Predictions of a model fitted to DFT for materials that may not exist:

ML-r2SCAN with HSE06's shift run on amorphous Mg0.9Al0.1O1.05 (remark: a learned potential made the glass; this method failed a lab check) finished: estimated optical band gap E_g from the Tauc plot = 4.25 eV
ML-r2SCAN+rVV10 with HSE06 band edges run on lithium gallium disulfide [P3m1], Pm dopant on a Ga site (Pm_{Ga}), in the growth that favours it most (remark: further charges may be stable) finished: formation energy with the Fermi level at midgap = 0.99 eV
ML-r2SCAN run on Al2GeTi [I-4m2] finished: shear modulus of elasticity = 89 GPa
ML-r2SCAN run on CeO6PtZr [P312], at 300 K finished: lattice thermal conductivity κ_l in the absence of isotopic disorder = 6.8 W m⁻¹ K⁻¹
ML-HSE06+SOC run on ZnSTe (37.5% Te)/Ge heterojunction, strained to GaAs (110) (remark: this method failed a lab check) finished: conduction band lineup (second layer measured from the first layer) = -0.16 eV
ML-r2SCAN run on silver tetrachloropalladate(II) [Cmce] finished: formation energy = -0.67 eV atom⁻¹
ML-r2SCAN run on Ba4Sn3O10 [C2/c] finished: static dielectric constant ε_0 = 20.0
ML-HSE06 run on F4TlY(1 0 1) [Pnma], from the bulk band edges finished: ionization energy = 6.87 eV
ML-r2SCAN run on AlRu6Sc5 [Cmmm] finished: plasma frequency = 5.21 eV
ML-r2SCAN+D3 run on amorphous As18Si14S68 (remark: a learned potential made the glass) finished: per-atom formation energy = -0.29 eV atom⁻¹
ML-r2SCAN run on Mg2Zn3Cd3S8 [P21], neutral Zn vacancy, Zn-rich finished: defect formation energy = 4.63 eV
ML-HSE06 run on Sr5Mn2O9 [C2/m] finished: high-frequency dielectric constant ε_∞ = 4.43
ML-r2SCAN+rVV10 with HSE06 band edges run on cubic KBr(100) on trigonal SrMg2As2(10-11) finished: valence band lineup (film measured from the substrate) = -3.39 eV
ML-r2SCAN+rVV10 run on Sb4ScTi5YZn [Cm] finished: estimated bandgap = 0.00 eV
ML-r2SCAN run on LaMg4Rh2(01-15) [R-3m] finished: E_vac − E_F = 3.37 eV
ML-r2SCAN run on a-HfSiO4/LaSi interface (remark: a learned potential made the glass; this method failed a lab check) finished: metal gate effective work function = 3.70 eV
ML-r2SCAN run on H12C20Br2N2O5 [P4_2] finished: high-frequency dielectric constant ε_∞ = 3.05
ML-r2SCAN run on amorphous SiO2/HfO2 gate stack with 75% Ti–25% Ho oxide dipole layer (remark: a learned potential made the glass; this method failed a lab check; the HfO2 is largely crystalline) finished: ΔV_T = -0.111 V
ML-HSE06 run on TiWO5 [P42/mnm] finished: estimated bandgap = 2.96 eV
an ML model of the bands' velocities (r2SCAN, with PBEsol's spin-orbit correction) run on AuP3 [Pmmn] finished: r2SCAN plasma frequency = 2.62 eV
ML-r2SCAN+rVV10 run on Sb(0001) on Zr-ended SrZrO3(101) (orthorhombic perovskite structure) (remark: this method failed a lab check) finished: ideal work of separation = 0.41 J/m^2
ML-HSE06 run on B4MoPt [Pmma] finished: estimated bandgap = 0.00 eV
ML-r2SCAN+U run on LuMoO3 [Immm] finished: estimated bandgap = 2.57 eV
ML-r2SCAN+rVV10 run on As2CdSi5 [P-4m2], neutral vacancy on the Si sublattice (V_{Si}), Si-rich finished: defect formation energy = 1.87 eV
ML-r2SCAN+rVV10 with HSE06 band edges run on Ag2GeSe2Te2Zn [C2], B dopant on a Se site (B_{Se}) (remark: further charges may be stable) finished: transition level ε(0/−) measured from the VBM = 0.22 eV
ML-r2SCAN+rVV10 with HSE06 band edges run on Tl(0001) on Hf-ended SrHfO3(101) (orthorhombic perovskite structure) finished: n-type Schottky barrier = 2.36 eV
ML-r2SCAN run on Co3Nb5 [Im-3m] finished: average linear thermal expansivity at T = 300 K = 6.9 ppm/K
ML-HSE06 run on CsMoS6Sb [Ima2] finished: estimated bandgap = 1.90 eV
ML-r2SCAN+rVV10 run on amorphous Si0.39As0.36Sb0.2Te0.05 (remark: a learned potential made the glass) finished: energy of formation ΔE_f = 0.09 eV atom⁻¹
ML-GW (G0W0 from r2SCAN) run on BrSTl [Pmmn] finished: estimated bandgap = 1.72 eV
ML-r2SCAN run on amorphous Sr0.54Mg0.46O (remark: a learned potential made the glass) finished: static dielectric constant ε_0 = 12.6
ML-r2SCAN+rVV10 run on amorphous In0.28Ge0.11Si0.55Te0.06 (remark: a learned potential made the glass) finished: density ρ = 4.78 g/cm³